# Approximate values from a learned model for materials that may not exist (not calculations)

When Pm-3m MgAu(110) on Pna21 BeSiN2(010) is calculated with ML-r²SCAN+rVV10 with HSE06 band edges (remark: this method failed a lab check), the Schottky barrier height for electrons is 3.59 eV. We ran ML-r²SCAN+rVV10 with HSE06 band edges on IrO₂(100) on top of CaSnF₆(01-12) (remark: this method failed a lab check) and found that its Schottky barrier height for electrons is 2.42 eV. When C2/m Pt3Si(10-1) on C2/m As2Te3(201) is calculated with ML-r²SCAN+rVV10 with HSE06 band edges (remark: this method failed a lab check), the Schottky barrier height for electrons is 0.27 eV. When CrO₂(110) on top of Cu₂HgSiTe₄(110) is calculated with ML-r²SCAN+rVV10 with HSE06 band edges (remark: this method failed a lab check), the Schottky barrier height for electrons is 0.65 eV. When Fm-3m Au(111) on R-3m Bi2GeTe4(0001) is calculated with ML-r²SCAN+rVV10 with HSE06 band edges (remark: this method failed a lab check), the Schottky barrier height for electrons is -0.37 eV. When Ta(110) on top of CuScO₂(11-20) is calculated with ML-r²SCAN+rVV10 with HSE06 band edges (remark: this method failed a lab check), the Schottky barrier height for electrons is 1.38 eV. When TaS₃(10-2) on top of HfPdSn(100) is calculated with ML-r²SCAN+rVV10 with HSE06 band edges (remark: this method failed a lab check), the Schottky barrier height for electrons is 0.19 eV. When P6/mmm SrAg5(0001) on P312 SrGeTeO6(11-20) is calculated with ML-r²SCAN+rVV10 with HSE06 band edges (remark: this method failed a lab check), the Schottky barrier height for electrons is 1.45 eV. When Mo₃Si(110) on top of Ag₂SeO₄(001) is calculated with ML-r²SCAN+rVV10 with HSE06 band edges (remark: this method failed a lab check), the Schottky barrier height for electrons is 0.21 eV. We ran ML-r²SCAN+rVV10 with HSE06 band edges on TaB₂(10-11) on top of CsHgF₃(100) (remark: this method failed a lab check) and found that its Schottky barrier height for electrons is 0.00 eV. We ran ML-r²SCAN+rVV10 with HSE06 band edges on TiGa₃(112) on top of Sm₂O₂S(0001) (remark: this method failed a lab check; 4f levels left out) and found that its Schottky barrier height for electrons is 1.10 eV. When Pm-3m ScPd3(100) on P21 Te2O5(001) is calculated with ML-r²SCAN+rVV10 with HSE06 band edges (remark: this method failed a lab check), the Schottky barrier height for electrons is 0.51 eV. When body-centered cubic W(100) on top of CuAlS₂(101) is calculated with ML-r²SCAN+rVV10 with HSE06 band edges (remark: this method failed a lab check), the Schottky barrier height for electrons is 1.54 eV. When R-3m Pt2Te3(0001) on P63/mmc GaS(0001) is calculated with ML-r²SCAN+rVV10 with HSE06 band edges (remark: this method failed a lab check), the Schottky barrier height for electrons is 0.80 eV. We ran ML-r²SCAN+rVV10 with HSE06 band edges on Ta₃AlC₂(0001) on top of BiOF(001) (remark: this method failed a lab check) and found that its Schottky barrier height for electrons is 0.73 eV. We ran ML-r²SCAN+rVV10 with HSE06 band edges on TiN(100) on top of BaGeO₃(001) (remark: this method failed a lab check) and found that its Schottky barrier height for electrons is 0.15 eV. When Im-3m Fe(110) on Pbam Bi2Al4O9(010) is calculated with ML-r²SCAN+rVV10 with HSE06 band edges (remark: this method failed a lab check), the Schottky barrier height for electrons is 1.11 eV. We ran ML-r²SCAN+rVV10 with HSE06 band edges on LaRh₂(110) on top of SnO₂(100), lattice match 3 (remark: this method failed a lab check) and found that its Schottky barrier height for electrons is -0.46 eV. When monoclinic MoO₂(010) on top of hexagonal Si₃N₄(10-10) is calculated with ML-r²SCAN+rVV10 with HSE06 band edges (remark: this method failed a lab check), the Schottky barrier height for electrons is 4.16 eV. We ran ML-r²SCAN+rVV10 with HSE06 band edges on LaZn₅(0001) on top of Sb₂S₃(100) (remark: this method failed a lab check) and found that its Schottky barrier height for electrons is 0.49 eV. We ran ML-r²SCAN+rVV10 with HSE06 band edges on cubic TaN(100) on top of K₂SiF₆(110) (remark: this method failed a lab check) and found that its Schottky barrier height for electrons is 2.11 eV. When Pm-3m Cu3Au(100) on P63mc ZnS(0001)A [4H polytype] is calculated with ML-r²SCAN+rVV10 with HSE06 band edges (remark: this method failed a lab check), the Schottky barrier height for electrons is 1.81 eV. We ran ML-r²SCAN+rVV10 with HSE06 band edges on Ag(111) on top of LaCuOS(101) (remark: this method failed a lab check) and found that its Schottky barrier height for electrons is 1.71 eV. When Fm-3m Au(111) on Pnma CaSnO3(100) is calculated with ML-r²SCAN+rVV10 with HSE06 band edges (remark: this method failed a lab check), the Schottky barrier height for electrons is 1.15 eV. We ran ML-r²SCAN+rVV10 with HSE06 band edges on Cu(111) on top of In₄Sn₃O₁₂(001) (remark: this method failed a lab check) and found that its Schottky barrier height for electrons is -0.20 eV. When Au(111) on top of AlInN₂(100) [wurtzite (11-20)] is calculated with ML-r²SCAN+rVV10 with HSE06 band edges (remark: this method failed a lab check), the Schottky barrier height for electrons is 1.01 eV. When Pm-3m AuZn(100) on Ia-3 Lu2O3(110), fit 3 is calculated with ML-r²SCAN+rVV10 with HSE06 band edges (remark: this method failed a lab check), the Schottky barrier height for electrons is 1.80 eV. We ran ML-r²SCAN+rVV10 with HSE06 band edges on Hf₂S(0001) on top of Cu₃NbSe₄(100) (remark: this method failed a lab check) and found that its Schottky barrier height for electrons is 0.87 eV. We ran ML-r²SCAN+rVV10 with HSE06 band edges on Ti(0001) on top of CaO₂H₂(0001) (remark: this method failed a lab check) and found that its Schottky barrier height for electrons is 1.25 eV. When Pm-3m SrMg(100) on F-43m AlP(110) is calculated with ML-r²SCAN+rVV10 with HSE06 band edges (remark: this method failed a lab check), the Schottky barrier height for electrons is 0.55 eV. We ran ML-r²SCAN+rVV10 with HSE06 band edges on CaAg(010) on top of AgLaOS(001) (remark: this method failed a lab check) and found that its Schottky barrier height for electrons is 0.43 eV. We ran ML-r²SCAN+rVV10 with HSE06 band edges on CoSn₂(100) on top of SrCaSn(100) (remark: this method failed a lab check) and found that its Schottky barrier height for electrons is 0.47 eV.